Formula & Space group & Method & Remark & ω$_{max}$(Γ) [cm^-1] \\
\hline
Ti$_{2}$Nb$_{4}$SiRh$_{3}$ & Pmmn & ML-r²SCAN & without LO-TO splitting & 346 \\
Li$_{2}$InSbAs$_{2}$O$_{10}$ & C2/c & ML-r²SCANh & without LO-TO splitting & 943 \\
Ca$_{2}$Ni(OH)$_{6}$ & P2$_{1}$/c & ML-r²SCAN+U & without LO-TO splitting & 3775 \\
Cu$_{3}$(SeO$_{3}$)$_{2}$I$_{2}$ & I$\bar{4}$2d & ML-r²SCAN+rVV10 & without LO-TO splitting & 812 \\